These calculated values have been blurred a little, so none is exact

alpha-quartz SiO2 (space group P3221), Hf_Si-Zr_Si complex / approximate HSE06 / neutral-state association energy: -0.36 eV
monoclinic HfO2 (space group P21/c), complex of Ba substituting for Hf and a Ta atom occupying a Hf site / approximate HSE06 / -1/-2 transition level relative to the CBM (downward): 0.75 eV